Approximate values: calculated results with some random noise added.

With exchange and correlation described by approximate DFT (r2SCAN), the migration barrier (within the (0 0 1) plane) for Si migration by the interstitial mechanism in ZnO (P63mc, wurtzite, charge +4) is 2.53 eV.
At the approximate r2SCAN+rVV10 with HSE06 band edges level, the conduction offset (film less substrate) for the cubic ZrO2(111)/trigonal La2O2S(0001) interface is -0.8 eV.
If approximate HSE06 with spin–orbit coupling is used for Al0.75Ga0.25Sb/In0.75Ga0.25As on AlP0.0625Sb0.9375(001), the resulting hole barrier from the first layer into the second is 0.1 eV.
For B replacing Al or Ga at the interface of Al0.5Ga0.5As grown on GaAs(001) (impurity sheet density 0.78×10¹⁴ cm⁻²), we find the approximate DFT (r2SCAN) segregation energy (from the interior of Al0.5Ga0.5As) to be -0.1 eV.
When a hydrogen interstitial neighboring a substitutional arsenic impurity at the nitrogen site in wurtzite GaN is treated with approximate hybrid DFT (HSE06), the metastable transition level above valence band (0/-1) is about 2.0 eV.
The work of separation obtained with approximate r2SCAN+rVV10 for the A15 Nb3Au(100)/orthorhombic Y3TaO7(010) interface (remark: this method failed a lab check: work of separation) is 1.8 J/m².
Using approximate HSE06 with spin–orbit coupling, we find that the electron barrier from the first layer into the second for In0.3125Al0.6875P/GaAs0.75P0.25, pseudomorphic on GaAs(001) is 0.26 eV.
Evaluating the transition level above valence band (+1/-2) for a missing indium atom neighboring a substitutional titanium impurity at the indium site in bixbyite In2O3 (Ia-3) (remark: the host may rearrange around Ti_In–v_In(+1)) with approximate PBE0 gives about 1.9 eV.
Method: approximate dielectric-dependent hybrid with spin–orbit coupling; property: electron barrier from the first layer into the second; structure: YGaO3/Na0.5Ag0.5SbO3 on Na0.5Ag0.5SbO3(001) (remark: this method failed a lab check: barrier for electrons); value: about -3.76 eV.
For reference, the approximate DFT (r2SCAN) solute-vacancy binding energy (positive if they attract) for migration of the Cu(Pt)–v(Pt) pair in Pt (Fm-3m, fcc) is about -0.13 eV.
The approximate r2SCAN (Ansatz, on VASP's structure) prediction for the segregation energy from the bulk of selenium incorporated in the film on the Si site surrounded by 7 Ti and 2 Si atoms (site 6) in wide sample 3 of silicon contacted with amorphous Ti0.50Si0.50 is about -1.5 eV.
For a system consisting of Sn in Al at 600 K, the approximate DFT (r2SCAN) segregation energy at the deepest site is about -0.91 eV.
For a system consisting of Tc dissolved in Co at 400 K, the approximate DFT (r2SCAN) segregation energy at the deepest site is about -0.79 eV.
Result for NbO on 6H-SiC(000-1) (remark: this method failed its lab check), approximate r2SCAN with HSE06 band edges level, hole barrier: about 1.2 eV.
In the case of S migration by the vacancy mechanism in InGaAs2 (P-4m2, ordered zinc-blende, on As's site, paired with a vacancy of As, charge +2) (remark: The search reached its limit of time before it had tried every likely hop, so a lower path is likelier than usual; The guest and the vacancy have formal charges of one sign, so they may repel, and be kept together only by the definition), the top of the highest hop in which the guest moves from approximate DFT (r2SCAN) is about 1.87 eV.
With the approximate DFT (r2SCAN) functional, the metastable transition level above valence band (0/-1) for S on O's site next to interstitial Cu in monoclinic HfO2 (P21/c) (remark: a level of S_O–Cu_i may be missing) works out to 3.7 eV.
